At the ML-hybrid DFT (HSE06) level, MgIn2SeS3 [C2] shows an ε∞ of 5.10.
At the ML-hybrid DFT (HSE06) level, Ba2CuWO6 [I4/mmm] shows an ε∞ of 4.56.
At the ML-hybrid DFT (HSE06) level, GdZrTi10O21 [Cc] shows an ε∞ of 5.25.
At the ML-DFT (r2SCAN) level, Lu5In3O12 [I2_12_12_1] shows an ε∞ of 4.00.
At the ML-hybrid DFT (HSE06) level, CsMo2Br6Cl [I4_1/amd] shows an ε∞ of 3.80.
According to ML-hybrid DFT (HSE06), Cs4NiPdSbP3 [Amm2] has an ε∞ of 6.28.
According to ML-DFT (r2SCAN), BeCr2HgGe4P8 [I-4] has an ε∞ of 17.6.
At the ML-DFT (r2SCAN) level, MgSc2Te4 [R-3m] shows a high-frequency dielectric constant ε∞ (r2SCAN) of 8.8.
According to ML-hybrid DFT (HSE06), PTeO4 [P2_1/c] has an ε∞ of 3.51.
According to ML-DFT (r2SCAN), Cs2BeO2 [I4/mmm] has an ε∞ of 2.86.
At the ML-HSE06, on the structure from r2SCAN level, LuBO3 [R-3c] shows an optical dielectric constant ε∞ calculated with HSE06 of 3.14.
According to ML-r2SCAN+U and HSE06, Ca3SrMnO6 [Pm] has an ε∞ of 4.05.
At the ML-DFT (r2SCAN) level, Cs2Ca3TaHg7Cl22 [C2] shows a high-frequency dielectric constant ε∞ (r2SCAN) of 3.37.
According to ML-DFT (r2SCAN), Sr3Ta2In2PbO12 [Ima2] has an ε∞ of 4.50.
At the ML-DFT (r2SCAN) level, Ca2LaNbO6 [R3] shows an ε∞ of 4.10.
According to ML-hybrid DFT (HSE06), Ba2Zn3(AsO4)2(TeO3)2 [P2_1/c] has an ε∞ of 3.28.
According to ML-DFT (r2SCAN), KH2PO4 [Pbcn] has an ε∞ of 2.21.
At the ML-HSE06, on the structure from r2SCANh level, BaHgSe2 [Pmc2_1] shows an optical dielectric constant ε∞ calculated with HSE06 of 6.60.
According to ML-r2SCAN0, Sr2Cd(BO3)2 [Ccce] has an ε∞ of 2.89.
At the ML-DFT (r2SCAN) level, LaInSe3 [Cmc2_1] shows a high-frequency dielectric constant ε∞ (r2SCAN) of 6.98.
According to ML-r2SCAN and HSE06, KSnF6 [R-3] has an ε∞ of 1.98.
According to ML-DFT (r2SCAN), AgVTeO5 [I41/acd] has an ε∞ of 5.04.
At the ML-DFT (r2SCAN) level, Y4Zr3O12 [Pc] shows a high-frequency dielectric constant ε∞ (r2SCAN) of 4.29.
According to ML-DFT (r2SCAN), MgGaCoS4 [I-4] has a high-frequency dielectric constant ε∞ (r2SCAN) of 6.24.